Machine-learning estimates, not calculations

compound & functional & remark & work of interfacial separation [J/m²] \\
\hline
cubic Ge (111) grown on rhombohedral Sr₃P₂O₈ (011̄2) & ML-predicted r²SCAN+rVV10 & - & 0.68 \\
tetragonal Fe₂B (101) grown on cubic KMgH₃ (110) & ML-predicted r²SCAN+rVV10 & this method failed a lab check: work of separation & 1.53 \\